These calculated values have been blurred a little, so none is exact.

Our approximate r2SCAN meta-GGA estimate of the partitioning energy (bulk Si0.5Ge0.5 minus bulk Si) for the Si0.5Ge0.5/Si(110) heterojunction with P on an interfacial Ge or Si site (sheet concentration of 1.19×10¹⁴ atoms/cm²) (remark: the alloy is an ordered stand-in) is 0.01 eV.
Question: For the Fe-on-Ga or Fe-on-In substitutional defect at the interface of In0.25Ga0.75N on (0001) GaN (sheet concentration of 2.85×10¹⁴ atoms/cm²) (remark: a nearly equal site gives another shift), what is the energy change on moving the impurity from the interior of GaN to the interior of In0.25Ga0.75N in approximate r2SCAN meta-GGA? Answer: about -0.15 eV.
Within the approximate r2SCAN meta-GGA approximation, the energy change on moving the impurity from the interior of GaAs to the interior of Al0.25Ga0.75As for interstitial H at the Al0.25Ga0.75As/GaAs(001) interface (sheet concentration of 1.56×10¹⁴ atoms/cm²) takes the value about 0.0 eV.
What does approximate HSE06 hybrid DFT give for the partitioning energy (bulk Si0.5Ge0.5 minus bulk Si) of the Si0.5Ge0.5/Si(110) heterojunction with S on an interfacial Ge or Si site (sheet concentration of 1.19×10¹⁴ atoms/cm²) (remark: the alloy is an ordered stand-in)? about -0.17 eV.
If approximate HSE06 hybrid DFT is used for Zn in place of Ge or Si at the interface of Si0.75Ge0.25 on Si(110) (1.19×10¹⁴ per cm²) (remark: the alloy is an ordered stand-in), the resulting partitioning energy (bulk Si0.75Ge0.25 minus bulk Si) is -0.33 eV.
Applied to the Si0.5Ge0.5/Si(111) heterojunction with Bi on an interfacial Ge or Si site (sheet concentration of 1.95×10¹⁴ atoms/cm²) (remark: the alloy is an ordered stand-in), approximate HSE06 hybrid DFT gives the partitioning energy (bulk Si0.5Ge0.5 minus bulk Si) as 0.09 eV.
Approximate HSE06 hybrid DFT | Cu as an interstitial at the interface of Ge on Si(001) (1.69×10¹⁴ per cm²) (remark: another sort of site lies lower) | impurity energy in bulk germanium relative to bulk silicon | 0.3 eV
Note on Na in an interfacial interstitial site of the GaAs/Ge(110) heterostructure (sheet concentration of 1.46×10¹⁴ atoms/cm²): partitioning energy (bulk GaAs minus bulk Ge) with approximate r2SCAN meta-GGA is 0.06 eV.
For a system consisting of Se in place of Ge or Si at the interface of Ge on Si0.25Ge0.75(001) (1.59×10¹⁴ per cm²) (remark: the alloy is an ordered stand-in), the approximate r2SCAN meta-GGA partitioning energy (bulk Ge minus bulk Si0.25Ge0.75) is about -0.03 eV.
In the case of interstitial H at the Al0.5Ga0.5As/GaAs(001) interface (sheet concentration of 1.56×10¹⁴ atoms/cm²), the energy change on moving the impurity from the interior of GaAs to the interior of Al0.5Ga0.5As from approximate HSE06 hybrid DFT is about -0.17 eV.
What does approximate r2SCAN meta-GGA give for the energy change on moving the impurity from the interior of GaAs to the interior of AlAs of the Fe-on-Al or Fe-on-Ga substitutional defect at the interface of AlAs on (001) GaAs (sheet concentration of 1.56×10¹⁴ atoms/cm²)? 0.04 eV.
For Te in place of As or P at the interface of In0.5Ga0.5P on GaAs(001) (1.56×10¹⁴ per cm²), we find the approximate r2SCAN meta-GGA energy change on moving the impurity from the interior of GaAs to the interior of In0.5Ga0.5P to be -0.1 eV.
With approximate HSE06 hybrid DFT, the energy change on moving the impurity from the interior of GaN to the interior of Al0.25Ga0.75N for C in place of N at the interface of Al0.25Ga0.75N on GaN(0001) (2.85×10¹⁴ per cm²) is about 0.37 eV.
The approximate HSE06 hybrid DFT result for the partitioning energy (bulk Si0.5Ge0.5 minus bulk Si) of Cl as an interstitial at the interface of Si0.5Ge0.5 on Si(110) (1.19×10¹⁴ per cm²) (remark: the alloy is an ordered stand-in) is about -0.15 eV.
For the Cd-on-Al or Cd-on-Ga substitutional defect at the interface of Al0.5Ga0.5As on (001) GaAs (sheet concentration of 1.56×10¹⁴ atoms/cm²), we find the approximate r2SCAN meta-GGA energy change on moving the impurity from the interior of GaAs to the interior of Al0.5Ga0.5As to be about 0.1 eV.
For a system consisting of Sb in place of As at the interface of In0.25Ga0.75As on GaAs(001) (1.56×10¹⁴ per cm²), the approximate r2SCAN meta-GGA energy change on moving the impurity from the interior of GaAs to the interior of In0.25Ga0.75As is about 0.07 eV.
The approximate HSE06 hybrid DFT number for the partitioning energy (bulk Si0.75Ge0.25 minus bulk Si) of the Si0.75Ge0.25/Si(110) heterojunction with Bi on an interfacial Ge or Si site (sheet concentration of 1.19×10¹⁴ atoms/cm²) (remark: the alloy is an ordered stand-in) is -0.10 eV.
Checked the approximate r2SCAN meta-GGA partitioning energy (bulk Si0.5Ge0.5 minus bulk Ge) for Li in an interfacial interstitial site of the Si0.5Ge0.5/Ge(001) heterostructure (sheet concentration of 1.55×10¹⁴ atoms/cm²) (remark: the alloy is an ordered stand-in) and got about 0.01 eV.
